# Output of a DFT surrogate for real and hypothetical materials (not first-principles results)

We ran ML-r2SCAN on cubic YbBe (space group No. 221) and found that its bulk modulus K is 44.4 GPa.